Estimated by a model fitted to DFT

Calculations on Pm-3m NbIr$_{3}$(110) deposited on P6$_{4}$22 TaSi$_{2}$(10-10) with ML-predicted r2SCAN+rVV10 yield a work of separation of 5.77 J/m².

Calculations on Pm-3m YMg(110) deposited on R-3m Ba$_{3}$Nb$_{2}$O$_{8}$(0001) with ML-predicted r2SCAN+rVV10 (remark: this method failed a lab check: work of separation) yield a work of separation of 0.98 J/m².

With ML-predicted r2SCAN+rVV10, we obtain for P-6m2 MoC(10-10) on P6/mmm TiB2(10-11) a work of separation of 4.3 J/m².

Calculations on R-3m PtCoO$_{2}$(01-12) deposited on Pnnm OsP$_{2}$(101) with ML-predicted r2SCAN+rVV10 (remark: this method failed a lab check: work of separation) yield a work of separation of 2.32 J/m².

With ML-predicted r2SCAN+rVV10, we obtain for Pb(111) on a Ti$_{2}$N(111) substrate (remark: this method has passed no lab check, and failed one on pairs that react) a work of separation of 1.63 J/m².

Calculations on R-3m PtCoO$_{2}$(01-12) deposited on Pnma IrGe(001) with ML-predicted r2SCAN+rVV10 yield a work of separation of 1.86 J/m².

With ML-predicted r2SCAN+rVV10, we obtain for P6$_{3}$/mmc Be(0001) deposited on C2/m PaOBr$_{3}$(10-1) (remark: this method failed a lab check: work of separation) a work of separation of 0.18 J/m².

With ML-predicted r2SCAN+rVV10, we obtain for Pm-3m PrMg(100) deposited on R-3m Ti$_{8}$C$_{5}$(01-12) a work of separation of 1.9 J/m².

With ML-predicted r2SCAN+rVV10, we obtain for P6$_{3}$/mmc Ta$_{2}$AlC(0001) deposited on Pm-3m ThRh$_{3}$(110) a work of separation of 5.5 J/m².

With ML-predicted r2SCAN+rVV10, we obtain for P6$_{3}$/mmc Ti$_{2}$GaN(0001) deposited on P-3m1 Pr$_{2}$O$_{3}$(0001) (remark: this method failed a lab check: work of separation) a work of separation of 2.14 J/m².

Calculations on Pnnm CrB$_{4}$(001) deposited on P6$_{3}$/mmc Ta$_{2}$GaC(0001) with ML-predicted r2SCAN+rVV10 yield a work of separation of 5.41 J/m².

Calculations on Fd-3m LaPt$_{2}$(110) deposited on P6$_{3}$/mmc LiO(10-12) with ML-predicted r2SCAN+rVV10 (remark: this method failed a lab check: work of separation) yield a work of separation of 3.58 J/m².

With ML-predicted r2SCAN+rVV10, we obtain for CuAu(101) on a W-terminated W$_{2}$B(001) substrate (remark: this method has passed no lab check, and failed one on pairs that react) a work of separation of 4.17 J/m².

Calculations on Fm-3m NiSi$_{2}$(111) deposited on P-31m CaSb$_{2}$O$_{6}$(11-20) with ML-predicted r2SCAN+rVV10 (remark: this method failed a lab check: work of separation) yield a work of separation of 2.54 J/m².

Calculations on CuPd(110) on a LiGaO$_{2}$(010) substrate with ML-predicted r2SCAN+rVV10 (remark: this method failed a lab check: a work of adhesion's change between two substrates) yield a work of separation of 1.44 J/m².

Calculations on P6$_{3}$/mmc Ru(0001) deposited on P6$_{3}$/mmc TaS$_{2}$(0001) with ML-predicted r2SCAN+rVV10 yield a work of separation of 2.35 J/m².